ML-r2SCAN+rVV10 with HSE06 band edges gives HfIr3(100) (Pm-3m) on top of InGaO3(11-20) (P63/mmc) (remark: this method failed a lab check) an n-type SBH of 0.01 eV.

ML-HSE06+SOC predicts that In0.5Ga0.5As/Al0.1875Ga0.8125As0.75Sb0.25 on GaAs(001) (remark: this method failed a lab check) has an electron barrier from In0.5Ga0.5As into Al0.1875Ga0.8125As0.75Sb0.25 of 0.55 eV.